- Ga2SiTe (110) surface (I-42d): an ML model of the study of adsorption in HSE06 (starting from r2SCAN's structures) energy of hydrogen adsorption with the Heyd–Scuseria–Ernzerhof (HSE06) functional -0.19 eV
- Si0.53Ti0.43Y0.04O1.18N0.53 glass: ML-DFT-r2SCAN (remark: a learned potential made the glass) formation energy per atom (ΔEf) -2.34 eV per atom
- SrSn0.5Ti0.5O3/La0.5Y0.5InO3 interface on a (001) LaScO3 substrate: an ML model of a dielectric-dependent hybrid + SOC (remark: this method failed a lab check) valence-band offset (first layer minus the second layer) -0.35 eV
- Fe83P14C3 glass (at.%): ML-DFT-r2SCAN (remark: a learned potential made the glass; the modulus is about 15% above a fully relaxed glass's) modulus of elasticity in tension 147 GPa
- Ca3PN(100) [Pm-3m]/Si(100) [Fd-3m] stack, coincidence cell 4: ML-r2SCAN+rVV10 with HSE06 band edges valence-band offset (film minus the substrate) 0.02 eV
- Nb(110) [Im-3m] contact on Cu3NbSe4(110) [P-43m]: ML-r2SCAN+rVV10 with HSE06 band edges (remark: this method failed a lab check) barrier height ΦBn 0.69 eV
- AlHf6In2O18Ti2V (P1): ML-r2SCAN+U (remark: without LO-TO splitting) top zone-centre optical mode 768 cm-1
- Al5As2Ga5P8 (P2): ML-r2SCANh (remark: without LO-TO splitting) top zone-centre optical mode 448 cm-1
- Mg2Zr6O13 (magnesium zirconium oxide) (C2/m): ML-DFT-r2SCAN estimated energy gap 0.48 eV
- BaGeN2 (Cmce), at 300 K: ML-DFT-r2SCAN κL (isotopically pure) 3.4 W/(m K)
- KBa3BiO6 (R-3c): ML-DFT-r2SCAN (remark: without LO-TO splitting) top zone-centre optical mode 537 cm-1
- Zr3S5 (zirconium sulfide) (I2_12_12_1): ML-r2SCAN+U (remark: without LO-TO splitting) top zone-centre optical mode 366 cm-1
- TaNbRuPt intermetallic (Pmmm), (001) slab: ML-DFT-r2SCAN WF 4.57 eV
- Lu3In2Pd (P4mm), (100) surface: ML-DFT-r2SCAN WF 3.64 eV
- Al0.8Ti0.2O1.46Br0.63 gate dielectric on 4H-SiC: ML-r2SCAN with hybrid band edges (remark: a learned potential made the glass; this method failed a lab check) conduction-band offset (insulator minus the semiconductor) 0.51 eV
- Si0.68B0.32O0.98N0.57 glass: ML-r2SCAN with HSE06's shift (remark: a learned potential made the glass; this method failed a lab check) estimated Tauc-plot optical bandgap 5.33 eV
- amorphous Co64P23Zr8B5: ML-DFT-r2SCAN (remark: a learned potential made the glass) material density 7.62 g/cm^3
- strontium manganese pyrophosphate (011) surface (P2_1/c), from the bulk band edges: ML-DFT-HSE06 ionization energy 6.13 eV
- Co5CuAl6 intermetallic (Cmmm), (101) slab: ML-DFT-r2SCAN WF 4.51 eV
- Ag2S2Se2SnZn (C2), silver diffusing interstitially, ion charge: 1, path: the easiest: ML-HSE06 on a learned potential's paths migration barrier 0.17 eV
- NiRhSn2 (P-3m1), Rh migration by the vacancy mechanism, path: the easiest: ML-r2SCAN on a learned potential's paths migration barrier 1.75 eV
- Na2Li3Mn5F25 (sodium lithium manganese fluoride) (Pnma): ML-r2SCAN+U+rVV10 estimated energy gap 2.40 eV
- CdMgSSe (P3m1): ML-r2SCAN+rVV10 average lattice thermal conductivity κL at 300 K without isotope scattering (Boltzmann transport equation, r2SCAN) 9.6 W/(m K)
- C16H16N2 (P2_1/c): ML-r2SCAN+rVV10 electron effective mass 4.0 m_0